Source of all values: a machine-learned model estimating the named method's output, not calculations or measurements. Some random noise has been added.

The ML-predicted HSE06 number for the total cluster binding energy of a cluster of three Sn and one Al substituted next to a vacancy in Si (remark: all defects neutral) is about 3.4 eV.
The ML-predicted r2SCAN+rVV10 prediction for the relaxed work of separation of Rh(111) on PtSi(011) (MnP structure) with an amount of F equivalent to 0.50 ML between them (remark: this method has passed no lab check, and failed one on pairs that react) is about 1.5 J/m².
ML-predicted r2SCAN predicts the relaxed separation work (lower of the values for leaving the impurity on the film or on the substrate) for Rh(001) bonded to HfO2(100) (polar orthorhombic hafnia structure) with P impurities at 4.0e14 cm⁻² in between (remark: not checked against measurements) to be 0.40 J/m².
The ML-predicted HSE06 data give the incremental binding energy (separate cluster and interstitial minus the combined complex, all neutral) for a single C4V defect in germanium with the Ta interstitial attached as 5.9 eV.
Based on ML-predicted r2SCAN, the interface segregation energy (lowest-energy interface site minus semiconductor bulk site) for the Mo interstitial at the boundary between SiGe3(001) and a film of amorphous Hf0.7Ga0.3O1.85 (remark: an idealized interface; a learned potential made the glass) is estimated at -0.13 eV.
The ML-predicted HSE06 result for the interstitial detachment energy (cost of moving the added interstitial far from the cluster, all species neutral) of an interstitial H atom attached to a cluster of three S substituted next to a vacancy in Ge is about 2.43 eV.
For the defect-pair binding energy (all species neutral, positive for attraction) for a complex of an interstitial Nb atom and one Ni atom in place of a host Zn atom at nearest-neighbour separation in zinc-blende ZnTe, the ML-predicted HSE06 value is 2.4 eV.
Checked the ML-predicted HSE06 association energy (energy released on pairing, with all species neutral) for the nearest-neighbour pair of one Cu atom in place of a host Ge atom and a substitutional Fe atom in Ge and got 0.3 eV.
Within ML-predicted r2SCAN, the minimum segregation energy (interface minus semiconductor interior, at the most favourable site) for an interface between Ta2Ni and Si(001) containing the Ru interstitial (remark: an idealized interface) comes to -2.8 eV.
The ML-predicted r2SCAN data give the solute segregation energy (energy with the dopant at its preferred interface site less that with it in the semiconductor) for vanadium at an interstitial site where La meets Si(110) (remark: an idealized interface) as -1.8 eV.
This section concerns a vacancy with two B and one C on neighbouring lattice sites in germanium (remark: all defects neutral), whose cumulative binding energy in ML-predicted HSE06 is 0.6 eV.
When the 1NN complex of substitutional Br on the O site with substitutional Cl on the O site in cuprite Cu2O is treated with ML-predicted HSE06, the association energy (energy released on pairing, with all species neutral) is about -0.1 eV.
